Machine-learning estimates, not calculations

We ran estimated HSE06 on the K_Hf-Lu_Hf complex in monoclinic HfO2 and found that its binding energy of the 0 complex is 0.5 eV.